1. PbHKN4O [P21/c]: ML-r2SCAN + SOC valence spin splitting coefficient α 0.0000 eV Å